Surrogate-model predictions for materials that may not exist (not simulated directly).

formula  space group  method  modulus of rigidity (G) [GPa]
cubic Pb$_2$Ag$_3$Si$_3$P$_6$  #217  ML-r2SCAN+rVV10  38.1
CaPr2V3Ge9  Cmc21  ML-r2SCAN meta-GGA  61
tetragonal Co$_2$Fe$_9$Gd$_5$O$_{24}$  #123  ML-r2SCAN+U+rVV10  83
trigonal In$_2$Ca$_3$As$_4$  #156  ML-r2SCAN+rVV10  27.9